Estimates, from a fitted model

Columns: ML-estimated T_m [K]; ML-estimated coefficient of linear thermal expansion [10⁻⁶ K⁻¹]; ML-estimated total thermal conductivity [W/(cm K)]; ML-estimated formation enthalpy [eV per atom]; ML-estimated Debye temperature θ_D [K]
Rb<sub>3</sub>TbI<sub>6</sub> is 930 35.4 0.0051 -1.7 110
Si<sub>3</sub>Cl<sub>5</sub> is 420 25.0 0.030 -1.1 190
GdNi2O2 [I4/mmm] is 1800 12.5 0.11 -1.9 350
antimony(V) fluoride (SbF<sub>5</sub>) is 370 26.0 0.026 -2.3 230
KAg<sub>4</sub> [I4/mmm, no. 139] is 940 24.7 0.8 -0.01 190
PrMn<sub>2</sub> [Fd-3m, no. 227] is 1200 13.4 0.041 -0.03 230
HoMo [Pm-3m] is 1700 8.7 0.25 0.05 200
Li<sub>3</sub>SbO<sub>3</sub> is 1000 18.7 0.022 -2.0 380
Ho<sub>2</sub>FeSe<sub>4</sub> [Ibam, no. 72] is 1700 9.5 0.015 -1.6 220
K<sub>2</sub>LaI<sub>5</sub> is 820 32.6 0.0054 -1.7 120
EuIn<sub>3</sub> is 1200 19.9 0.24 -0.49 180